Estimates from a network trained on simulations for possibly hypothetical materials.

formula  symmetry  theory  result
CuInMg₂Te₄  I-42m  ML-r2SCAN meta-GGA  electronic contribution to the dielectric constant from r2SCAN 7.37
AlK₂NaP₂  Ibam  ML-r2SCAN meta-GGA  mean κ_lat at 300 K with no phonon–isotope scattering (r2SCAN phonon BTE) 2.95 W m⁻¹ K⁻¹